Ta6W5Fe (Immm), (001) surface by ML-DFT-r2SCAN → meta-GGA (r2SCAN) adsorption energy for *F -2.05 eV
Sm4GaCu3 (Pmm2), (001) surface by ML-RPBE → ΔE_H (RPBE) -0.48 eV
Cu9Sb3Pd12Au (Pmma, orthorhombic), (011) face by ML-RPBE → *CH3 adsorption energy ΔE from RPBE 0.93 eV
ScPd3Si2 (P6/mmm), (30-31) surface by ML-DFT-r2SCAN → r2SCAN-calculated adsorption energy E_ads for H2O -0.87 eV